Output of a DFT surrogate for materials that may not exist.

[ML-r2SCAN meta-GGA] rhombohedral Co₃VSc₂ (R-3m, No. 166): room-temperature resistivity = 17.0 μΩ cm
[ML-DFT (PBEsol)] trigonal Y₅Mn₂As₂Ru₆Pt₂ (P3m1, No. 156): room-temperature resistivity = 101 μΩ cm
[ML-DFT (PBEsol)] orthorhombic ReSm₂BC (Pnma, No. 62): room-temperature resistivity = 67 μΩ cm
[ML-r2SCAN meta-GGA] orthorhombic Ga₂BaSi₂ (Cmcm, No. 63): room-temperature resistivity = 55 μΩ cm
[ML-r2SCAN meta-GGA] PAg2 (R-3c): room-temperature resistivity = 24.8 μΩ cm
[ML-r2SCAN meta-GGA] monoclinic Ag₃Ac₂Si₅ (Pc, No. 7): room-temperature resistivity = 52 μΩ cm
[ML-DFT (PBEsol)] Ba3Fe2O7 (I4/mmm): room-temperature resistivity = 61 μΩ cm
[ML-r2SCAN meta-GGA] monoclinic Al₅Cu₄Ni (C2/m, No. 12): room-temperature resistivity = 5.3 μΩ cm
[ML-PBEsol + spin-orbit coupling] rhombohedral Pt₃Te₄ (R-3m, No. 166): room-temperature resistivity = 16.6 μΩ cm
[ML-r2SCAN meta-GGA] monoclinic La₂NS (C2/m, No. 12): room-temperature resistivity = 40.7 μΩ cm
[ML-r2SCAN meta-GGA] orthorhombic ScTiTe₃Pt (Aea2, No. 41): room-temperature resistivity = 124 μΩ cm
[ML-PBEsol + spin-orbit coupling] dyscrasite (Ag₃Sb) (Pmm2, No. 25): room-temperature resistivity = 17.0 μΩ cm
[ML-r2SCAN meta-GGA] orthorhombic Ga₂PtSc (Cmcm, No. 63): room-temperature resistivity = 21.2 μΩ cm
[ML-r2SCAN meta-GGA] SnNiGe2 (I-4): room-temperature resistivity = 29.1 μΩ cm
[ML-r2SCAN meta-GGA] tetragonal Sc₃Hf₃SiN₃ (I-4m2, No. 119): room-temperature resistivity = 50 μΩ cm
[ML-r2SCAN meta-GGA] V3S (Cmcm): room-temperature resistivity = 66 μΩ cm
[ML-r2SCAN meta-GGA] orthorhombic Rh₅NiSc₆ (Immm, No. 71): room-temperature resistivity = 8.4 μΩ cm
[ML-r2SCAN meta-GGA] cubic Nb₂Sc₆C₇ (P4₃32, No. 212): room-temperature resistivity = 68 μΩ cm
[ML-r2SCAN meta-GGA] tetragonal NiSi₈ (I4/mmm, No. 139): room-temperature resistivity = 21.2 μΩ cm
[ML-r2SCAN meta-GGA] Pd6Cu5Ge (Immm): room-temperature resistivity = 4.51 μΩ cm
[ML-r2SCAN meta-GGA] rhombohedral SnNa₄ (R-3m, No. 166): room-temperature resistivity = 59 μΩ cm
[ML-r2SCAN meta-GGA] orthorhombic CoBMoC (Cmcm, No. 63): room-temperature resistivity = 32.7 μΩ cm
[ML-r2SCAN meta-GGA] orthorhombic Cu₂In₂SrGe₆ (Pbam, No. 55): room-temperature resistivity = 54 μΩ cm
[ML-r2SCAN meta-GGA] trigonal Ti₈Hf₁₄N₈O₇ (P3m1, No. 156): room-temperature resistivity = 53 μΩ cm
[ML-PBEsol + spin-orbit coupling] tetragonal CuRhHf₄ (P4/mmm, No. 123): room-temperature resistivity = 31.3 μΩ cm
[ML-r2SCAN meta-GGA] rhombohedral Rh₂Ir₃Cu₂Mn₂La (R3m, No. 160): room-temperature resistivity = 68 μΩ cm
[ML-r2SCAN meta-GGA] trigonal RhCo₃N (P-3, No. 147): room-temperature resistivity = 48 μΩ cm
[ML-r2SCAN meta-GGA] cubic Al₂Ni₆La₃ (Im-3m, No. 229): room-temperature resistivity = 112 μΩ cm
[ML-PBEsol + spin-orbit coupling] Ag3Ge3PPd11Pt2 (Cm): room-temperature resistivity = 24.9 μΩ cm
[ML-r2SCAN meta-GGA] cubic Pd₇NbMg₄S₄ (Fm-3m, No. 225): room-temperature resistivity = 89 μΩ cm
[ML-r2SCAN meta-GGA] tetragonal Nb₃N₂ (P4/mbm, No. 127): room-temperature resistivity = 42.7 μΩ cm
[ML-r2SCAN meta-GGA] tetragonal Ru₂ErP₂ (I4/mmm, No. 139): room-temperature resistivity = 21.4 μΩ cm